Machine-learning estimates, not calculations

Formula; Method; Remark; Result
I4/mcm W2B(001) on Cmc21 BaMgF4(010); surrogate r²SCAN+rVV10; this method failed a lab check: work of separation; interface separation energy 0.64 J/m2
TaC(100) on top of AuSn4(010); surrogate r²SCAN+rVV10; -; interface separation energy 1.23 J/m2
TaN(10-11) (P-62m) on top of Ag(111); surrogate r²SCAN+rVV10; -; interface separation energy 1.89 J/m2
Hf5Si3(10-10) on top of YTaO4(001); surrogate r²SCAN+rVV10; this method failed a lab check: work of separation; interface separation energy 2.24 J/m2
NiB(111) on top of OsAl2(001); surrogate r²SCAN+rVV10; this method failed a lab check: work of separation; interface separation energy 2.85 J/m2
Fm-3m NdTe(100) on P4/nmm PaAs2(001); surrogate r²SCAN+rVV10; -; interface separation energy 1.04 J/m2
FePt(100) on top of LaRh2(110); surrogate r²SCAN+rVV10; -; interface separation energy 4.21 J/m2
Pm-3m MgPd(110) on Pmmm KAuO2(010); surrogate r²SCAN+rVV10; this method failed a lab check: work of separation; interface separation energy 0.23 J/m2
TiN(001) on SrF2(111) (fluorite structure); surrogate r²SCAN+rVV10; this method failed a lab check: a work of adhesion's change between two substrates; work of interfacial separation per unit area 0.53 J/m2
Ti9Se2(010) on top of SiO2(001) (P4_12_12); surrogate r²SCAN+rVV10; this method failed a lab check: work of separation; interface separation energy 2.13 J/m2
Si2N2O(100) on top of SrCu2O2(100); surrogate r²SCAN+rVV10; -; interface separation energy 1.56 J/m2
Pd7Se2(001) on top of PdAs2(100); surrogate r²SCAN+rVV10; -; interface separation energy 2.03 J/m2
LaRh2(110) on top of LaRu2(110); surrogate r²SCAN+rVV10; -; interface separation energy 3.74 J/m2
Cu3Au(111) deposited on scheelite-structured CaMoO4(001); surrogate r²SCAN+rVV10; this method failed a lab check: a work of adhesion's change between two substrates; work of interfacial separation per unit area 0.51 J/m2
Fd-3m YPt2(110) on P63/mmc Zr(0001); surrogate r²SCAN+rVV10; -; interface separation energy 4.15 J/m2
Ni(100) on top of Fe3Al(111); surrogate r²SCAN+rVV10; -; interface separation energy 4.31 J/m2
CuPd(110) on O-ended PdCoO2(0001) (delafossite structure); surrogate r²SCAN+rVV10; this method has passed no lab check, and failed one on pairs that react; work of interfacial separation per unit area 2.92 J/m2
Im-3m V(110) on I41/amd YSi2(103); surrogate r²SCAN+rVV10; -; interface separation energy 3.46 J/m2
Ti2GaC(0001) on top of ZrPtGe(001); surrogate r²SCAN+rVV10; -; interface separation energy 4.51 J/m2
CuZn(110) deposited on zircon-structured ZrSiO4(100); surrogate r²SCAN+rVV10; this method failed a lab check: a work of adhesion's change between two substrates; work of interfacial separation per unit area 0.76 J/m2
P63/m AcCl3(10-10) on Fm-3m KF(100); surrogate r²SCAN+rVV10; -; interface separation energy 0.29 J/m2
CuTe(001) on top of TiIr3(111); surrogate r²SCAN+rVV10; -; interface separation energy 1.71 J/m2
Cu3Al(100) on top of VRh3(111); surrogate r²SCAN+rVV10; -; interface separation energy 4.53 J/m2
Ir(110) on top of CsAgO(110); surrogate r²SCAN+rVV10; this method failed a lab check: work of separation; interface separation energy 1.1 J/m2